{"compound": "Ir2RhGa3", "space_group": "Cm, #8", "method": "ML-r2SCAN", "unscreened plasma energy of free electrons [eV]": 5.0}
{"compound": "Ca2Pd3RhAs4", "space_group": "P-4m2", "method": "ML-r2SCAN", "elastic constant (C66) [GPa]": 15}
{"compound": "Cs2K2ZnSn2Au2", "space_group": "I-42d, #122", "method": "ML-r2SCAN", "ionic permittivity": 4.6}
{"compound": "BaCa3Ti7GaPt8", "space_group": "Cm, #8", "method": "ML-r2SCAN", "colour CIELAB (L*)": 76}
{"compound": "cesium hydride (CsH)", "space_group": "Fm-3m, #225", "method": "ML-r2SCAN", "electron polaron binding [meV]": 153}
{"compound": "Ca2Al2FeB8Rh21", "space_group": "Pmmm, #47", "method": "ML-r2SCAN", "states at Fermi level [per eV per atom]": 0.50}
{"compound": "RbBSe3", "space_group": "P2_1/c, #14", "system": "F atom occupying a Se lattice site (FSe)", "method": "ML-r2SCAN+rVV10 with HSE06 band edges", "remark": "further charges may be stable", "transition level below conduction band (+1/0) [eV]": 1.6}
{"compound": "C4Mo6FP3V", "space_group": "I-42d, #122", "method": "ML-r2SCAN+rVV10", "mean sound speed [km/s]": 4.6}